1. melt-quenched amorphous Nb–Al–O–N (29 at.% Nb, 1.2 at.% Al, 60.7 at.% O and 9.1 at.% N): ML-r²SCAN+rVV10 (remark: a learned potential made the glass) formation energy -2.7 eV/atom
2. Cs₂Y₂ZrSe₆ (space group No. 12), temperature: 300: ML-r²SCAN+rVV10 mean lattice thermal conductivity with one isotope of each element at 300 K by the Boltzmann equation in r2SCAN 1.6 W/(m K)